Output of a DFT surrogate for known or invented materials (not calculations).

When Mn₃Mg [P4/mmm, no. 123] is calculated with ML-DFT (r2SCAN), the ΔE_f is 0.03 eV/atom.
When KCu2OsBr8 [I-4] is calculated with ML-r²SCAN+rVV10, the m_e* is 6.6 m_e.
We ran ML-r²SCAN+rVV10 with HSE06 band edges on monolayer GaTe on Ni(111) (remark: this method failed a lab check) and found that its n-type SBH is 0.70 eV.
We ran ML-DFT (r2SCAN) on LiCoMn₃O₈ [P2₁3, no. 198] and found that its m_e* is 2.8 m_e.
We ran ML-DFT (r2SCAN) on a (101̄2)-oriented Ta₇O surface [P6₃/mmc, no. 194] and found that its work function Φ is 4.00 eV.
When monolayer MoS2 on TiSe2 is calculated with ML-r²SCAN+rVV10 with HSE06 band edges (remark: this method failed a lab check), the n-type SBH is 1.24 eV.
When NaSbO₃/CaSnO₃ on K₀.₅Ag₀.₅NbO₃(001) is calculated with an ML model of a dielectric-dependent hybrid + spin-orbit coupling (remark: this method failed a lab check), the ΔE_c (CaSnO₃ relative to NaSbO₃) is 1.82 eV.
We ran ML-r²SCAN+rVV10 on I4₁/amd LuVO₄(100)/Fm3̄m TiN(100) (remark: this method failed a lab check) and found that its work of separation is 1.27 J/m^2.